# Estimates from a network trained on simulations for materials that may not exist

Within ML-r²SCAN with HSE06 band edges, a vacancy on the yttrium sublattice in YP3 in C2/m (Δμ at the growth limit of lowest defect ΔHf) (remark: further charges may be stable) is found to have a formation energy with Fermi level in mid gap of 3.18 eV. Within an ML model of the study of a defect (r²SCAN+rVV10, against HSE06's band edges), the hydrogen interstitial in AgNa4Cl5 in Immm (remark: further charges may be stable) is found to have a defect's formation energy in mid-gap, under the growth that favours it of 2.45 eV. Mg on Zn's site in Mg3ZnO4 in P-43m (in the growth that favours it most) was studied in ML-r²SCAN+rVV10 with HSE06 band edges (remark: further charges may be stable), where its formation energy with Fermi level in mid gap equals 0.17 eV. A native cadmium interstitial in Cd2SiO4 in P-3m1 (Δμ at the growth limit of lowest defect ΔHf) was studied in ML-r²SCAN with HSE06 band edges (remark: further charges may be stable), where its formation energy with Fermi level in mid gap equals 0.66 eV. A potassium substitutional on barium in Ba3BO3As in P6_3/mmc (Δμ at the growth limit of lowest defect ΔHf) was studied in ML-r²SCAN with HSE06 band edges (remark: further charges may be stable), where its formation energy with Fermi level in mid gap equals -0.28 eV. A lithium substitutional on magnesium in wurtzite-stannite MgCu2SiS4 (Δμ at the growth limit of lowest defect ΔHf) was studied in ML-r²SCAN with HSE06 band edges (remark: further charges may be stable), where its formation energy with Fermi level in mid gap equals -0.47 eV. Within ML-r²SCAN with HSE06 band edges, a vacancy on the oxygen sublattice in TaLi2O3 in Cmcm (Δμ at the growth limit of lowest defect ΔHf) (remark: further charges may be stable) is found to have a formation energy with Fermi level in mid gap of 1.65 eV. A tin substitutional on bismuth in GaBiSe3 in R3m (Δμ at the growth limit of lowest defect ΔHf) was studied in ML-r²SCAN+rVV10 with HSE06 band edges (remark: further charges may be stable), where its formation energy with Fermi level in mid gap equals 0.09 eV.